Estimates, from a fitted model

Input parameters for V2SiTe4: ML-estimated band gap = 0.01 eV

Working with Sr2Hf2PdO8? Remember its ML-estimated forbidden gap is 2.40 electronvolts.

Importantly, the ML-estimated band gap of Ba0.9NaSr0.1F3 is 8.56 electron-volts.

In contrast, Sr0.9Mg0.1I2 has an ML-estimated band gap E_g of 4.81 electron-volts.

CsCeZnSe3 datasheet
ML-estimated band gap energy (typ.): 2.57 eV

Yes — the room-temperature ML-estimated fundamental band gap of Zr0.95Hf0.05Se2 is 1.09 eV.

OK so Dy2TaTlO7 has an ML-estimated bandgap of 4.36 eV.

Note that the room-temperature ML-estimated fundamental band gap of Eu(AlSe2)2 is 2.5 eV.